{"formula": "TiTaC2", "sg": "R-3m", "case": "neutral C vacancy, C-rich", "xc": "ML-r2SCAN", "energy of formation [eV]": 0.7}
{"formula": "La3O2N", "sg": "Pnma", "case": "neutral N vacancy, N-rich", "xc": "ML-r2SCAN", "energy of formation [eV]": 4.2}
{"formula": "Zr2SiO6", "sg": "I41/a", "case": "neutral O vacancy, O-rich", "xc": "ML-r2SCAN", "energy of formation [eV]": 6.1}
{"formula": "PtAgZn2", "sg": "Fm-3m", "case": "neutral Zn vacancy, Zn-rich", "xc": "ML-r2SCAN", "energy of formation [eV]": 0.7}